In place of calculations or measurements, all entries below give a machine-learned model's estimate of what the named method would yield. Some random noise has been added.

Note that the estimated hybrid DFT (HSE06) complex binding energy (sum of the two neutral formation energies minus that of the neutral pair) for single-layer MoTe₂ with the iron-on-Te substitution sitting right next to one barium atom in place of a host Te atom is about 0.59 eV.
In the case of interstitial carbon at the interface between NbSi₂ and Ge (110) (remark: an idealized interface), the dopant segregation energy from estimated DFT (r2SCAN) is -3.2 eV.
Using estimated hybrid DFT (HSE06), we find that the E_bind (neutral defects, > 0 is attractive) for a Fe_i-H_i pair in m-hafnium oxide is about 1.0 eV.
System: Cr (110) in contact with Pb-terminated tetragonal perovskite-type PbTiO₃ (100) across an interface containing 1.3e15 atoms/cm² of hydrogen (remark: this method failed a lab check: a work of adhesion's change between two substrates); functional: estimated r2SCAN+rVV10; relaxed interfacial work of separation: about 0.9 J/m^2.
For a system consisting of a single silver interstitial at the Gd₅Si₃/Si (111) interface (remark: an idealized interface), the estimated DFT (r2SCAN) segregation energy (final minus initial energy as the dopant leaves the semiconductor interior for the best interface site) is about -2.8 eV.
If estimated hybrid DFT (HSE06) is used for the complex formed when carbon at an interstitial site joins the vacancy-centred Mg2V cluster in diamond-cubic Ge (Fd-3m) (remark: all defects neutral), the resulting stepwise interstitial binding energy is 3.61 eV.
The estimated DFT (r2SCAN) prediction for the work of adhesion (energy per area to part the interface into relaxed surfaces, leaving the impurity where the energy is lower) of the Cu₃Au (111)-on-rutile-type IrO₂ (101) interface carrying 3.1 atoms of boron per square nanometre (remark: not checked against measurements) is 1.50 J/m^2.
The estimated r2SCAN+rVV10 prediction for the relaxed work of adhesion of the In (101)/Hf-terminated orthorhombic perovskite-type SrHfO₃ (101) interface after the addition of 6.0 atoms/nm² of chlorine (remark: this method failed a lab check: a work of adhesion's change between two substrates) is 1.09 J/m^2.
Modelling boron at a site normally held by Ge at the interface of Ge (111) with an overlayer of ZrGe₂ (remark: an idealized interface) with estimated DFT (r2SCAN), one finds that the minimum segregation energy (interface minus semiconductor interior, at the most favourable site) is -0.5 eV.
Evaluating the interface segregation energy (referenced to the dopant inside the semiconductor, negative if the best interface site attracts it) for an extra silver atom between lattice sites where YGe meets SiGe (110) (remark: an idealized interface) with estimated DFT (r2SCAN) gives -1.0 eV.
Method: estimated hybrid DFT (HSE06); property: pairing energy for neutral defects (energy cost of separating the pair); structure: H on O's site next to interstitial H in rutile GeO2 (P42/mnm); value: 1.1 eV.
Estimated DFT (r2SCAN) predicts the segregation energy (energy change on moving the dopant from inside the semiconductor to its most stable interface site) for the V₅Si₃ (relaxed from COD 1539602)/SiGe (110) interface with tin on a host lattice site (remark: an idealized interface) to be -0.19 eV.
